# Estimates from a network trained on simulations for known or invented materials

Calculations on cubic BaSe (100)/fcc Cu (110) with ML-r2SCAN+rVV10 (remark: this method failed a lab check) yield a separation work of 1.12 J m-2. With an ML model of the study of a defect (r2SCAN, against HSE06's band edges), we obtain for the Li interstitial in cubic Ga2 Mg1 O4 [Fd-3m] (remark: further charges may be stable) a defect formation enthalpy at mid-gap E_F under the growth conditions most favourable to the defect of 0.29 eV. With ML-HSE06, on the structure from r2SCAN+U, we obtain for orthorhombic As2 H3 O8 Rb3 [Pbcm] an electronic contribution to the dielectric constant of 2.37. With ML-r2SCAN with HSE06's shift, we obtain for melt-quenched amorphous Ge0.41In0.32Al0.27O1.705 (remark: a learned potential made the glass; this method failed a lab check) a predicted optical band gap (Tauc) of 3.39 eV. Calculations on orthorhombic As1 B3 Sb2 [Imm2] with ML-r2SCAN+rVV10 yield a bulk modulus B_0 of 119 GPa. Calculations on Y and Si on each other's sites in Y2Si2O7 [C2/m] (charge: 0) with ML-r2SCAN yield an E_f (close antisite pair) of 4.42 eV. Calculations on melt-quenched amorphous Si0.69Mg0.27Sr0.04O1.69 with ML-HSE06 (remark: a learned potential made the glass) yield a predicted energy gap including band tails of 5.52 eV. With ML-r2SCAN, we obtain for orthorhombic Ga1 Mg2 S5 Sc1 [Cmc21] a CBM effective mass of 0.72 m₀. With ML-r2SCAN+rVV10, we obtain for cubic Gd1 H6 Na1 Rb2 [Fm-3m] a bulk modulus B_0 of 19.6 GPa. Calculations on rhombohedral Al1 As2 Ga1 Ge4 [R3m] with ML-r2SCAN+rVV10 yield a predicted bandgap energy of 0.59 eV. Calculations on crystalline TaCrC2 on amorphous HfSiO4 with ML-r2SCAN (remark: a learned potential made the glass) yield an unrelaxed interfacial separation energy per unit area of 1.10 J m-2. With ML-HSE06 + spin-orbit coupling, we obtain for a GaP0.5As0.5/Ge0.5Si0.5 heterostructure on Si0.5Ge0.5(001) (remark: this method failed a lab check) a valence band lineup (GaAs0.5P0.5 measured from Si0.5Ge0.5) of -0.30 eV.